Estimates, from a fitted model

Specification: ML-estimated lowest direct gap of Tl₄As₂S₅, 1.70 electronvolts

BaHoCuSe₃ possesses an ML-estimated direct gap of 2.19 eV.

In the case of ZrPCl, the room-temperature ML-estimated direct gap E_g^d is 0.48 eV.